Surrogate-model predictions

crystal; theory; work of separation [J/m2]
tetragonal TiAl3(101) with a cubic SrHg(111) overlayer; ML-r²SCAN+rVV10; 1.9